These calculated values have been blurred a little, so none is exact.

Approximate r²SCAN predicts the E(d = 5.02 Å) − E(nearest pair) for q = -1 (lowest found) for F on O's site next to Mg on Zr's site in monoclinic ZrO2 (P21/c) to be 0.6 eV.
Based on approximate HSE, the (2+/1+) level relative to the valence band maximum for a Ta-on-Zr substitution next to a vacant O site (Ta_Zr–Vac_O) in monoclinic ZrO2 is estimated at about 3.9 eV.
At the approximate HSE06+SOC level, the ΔΦ_Bn for C for Si in the film (site 6, with 4 Ti, 1 Ge and 1 Si as neighbours) at a contact of amorphous Ti0.50(Si,Ge)0.50 on Si0.5Ge0.5, sample 12 is about -0.14 eV.
The approximate r²SCAN+rVV10 with HSE06 band edges prediction for the valence-band offset (Ba3MgNb2O9 minus TmN) of the Ba3MgNb2O9 (11-20) (P-3m1)/TmN (100) (Fm-3m) heterointerface (remark: 4f levels left out) is -3.35 eV.
In the approximate r²SCAN+rVV10 with HSE06 band edges description of the KNbO3 (010) (Amm2)/MgSiAs2 (101) (I-42d) heterointerface, the conduction-band offset (KNbO3 minus MgSiAs2) is about -1.9 eV.
Based on approximate r²SCAN+rVV10 with HSE06 band edges, the valence-band offset (Ga2AsP minus La2Si2O7) for P-4m2 Ga2AsP(112) [zincblende (110)] on P21/c La2Si2O7(011) is estimated at 2.65 eV.
Applied to a Fe-on-Ga substitution next to a Sn-on-Ga substitution (Fe_Ga–Sn_Ga) in monoclinic Ga2O3, approximate HSE gives the pairing energy for neutral defects (energy cost of separating the pair) as about 1.0 eV.
Next is Al for Si in the film (site 6, with 9 Ti as neighbours) at a contact of amorphous Ti0.62Si0.38 on Si, sample 2, where approximate HSE06+SOC puts the E_seg relative to the bulk at -0.16 eV.
What does approximate HSE give for the pairing energy for C_P′ + Se_P^{•} → (C_P-Se_P)^{×} (energy cost of separating the pair) of a C-on-P substitution next to a Se-on-P substitution (C_P–Se_P) in InP? 0.4 eV.
Approximate HSE06+SOC puts the conduction-band offset (Al0.125Ga0.875As minus In0.25Ga0.75As0.375P0.625) for the interface of In0.25Ga0.75As0.375P0.625 with AlxGa1−xAs (x = 0.125), strained to GaAs (001) at -0.06 eV.
Density functional theory with approximate r²SCAN puts the migration barrier for 3D percolation for Sn diffusing interstitially in ZnTe (q = +2) at about 0.77 eV.
As for a substitutional Ge impurity (Ga or In site) at the In0.25Ga0.75As/GaAs(001) interface (0.78·10¹⁴ at./cm²), the impurity segregation energy (interface minus bulk GaAs) with approximate r²SCAN comes out at about -0.02 eV.
We consider Al0.125Ga0.875N/In0.0625Al0.9375N on AlN(0001), for which the approximate HSE06+SOC conduction-band offset (In0.0625Al0.9375N minus Al0.125Ga0.875N) is 0.6 eV.
In the case of an O-on-N substitution next to an O-on-N substitution (O_N–O_N) in beta-Si3N4, the metastable (2+/1+) level relative to the valence band maximum from approximate HSE is about 3.7 eV.
Approximate r²SCAN predicts the diffusion activation energy Q for vacancy-assisted diffusion of substitutional vanadium on Cu sites in Cu to be 1.8 eV.
In this work, the impurity segregation energy (interface minus bulk Si0.5Ge0.5) for Be in place of Ge or Si at the interface of Si0.5Ge0.5 on Ge(001) (1.55×10¹⁴ per cm²) (remark: the alloy is an ordered stand-in) at the approximate HSE level is about -0.51 eV.
